Estimated by a model fitted to DFT

{"formula": "P63/mmc AuSn(10-10) on P4/mmm Ba2Nb5O9(001)", "xc": "ML-predicted r2SCAN+rVV10", "ideal work of separation [J/m²]": 1.1}
{"formula": "Pm-3m VRh3(111) on P-3m1 CaI2(0001)", "xc": "ML-predicted r2SCAN+rVV10", "remark": "this method failed a lab check: work of separation", "ideal work of separation [J/m²]": 0.4}
{"formula": "aluminum arsenate (0001) (P3₁21)/BaMg₂Sb₂ (0001) (P3̄m1) junction", "xc": "ML-predicted r2SCAN+rVV10", "ideal work of separation [J/m²]": 1.6}
{"formula": "zirconium (101̄0) (P6₃/mmc)/lutetium orthovanadate (110) (I4₁/amd) junction", "xc": "ML-predicted r2SCAN+rVV10", "remark": "this method failed a lab check: work of separation", "ideal work of separation [J/m²]": 3.5}